Estimates, from a fitted model

For each compound: ML-estimated melting point [K]; ML-estimated heat of formation [eV atom⁻¹]; ML-estimated Debye temperature [kelvins]; ML-estimated total thermal conductivity [W/(cm K)]
Ga3Ge2I17 481, -0.48, 111, 0.0068
Ni3TbCs6I15 805, -1.20, 103, 0.00397
Cs2NdRb3HgBr10 813, -1.84, 112, 0.00302
TlIrCl4 668, -0.84, 136, 0.0090
Ir4Sm5BrO15 1811, -2.37, 342, 0.0249
Sr3As3Se6Br2F9 673, -1.95, 199, 0.0081
CdIBr 772, -0.88, 132, 0.0082
Rb3EuCl6 979, -2.35, 153, 0.0108